Predictions of a model fitted to DFT for real and hypothetical materials (not simulated directly):

We ran ML-r²SCAN on Sr13Mg3Cu6Si6Ge6 (#156) and found that its interband ε2 (5 eV) is 5.99.
When Hf4Mn3Cu (Pmmm) is calculated with ML-r²SCAN, the Debye temperature is 268 K.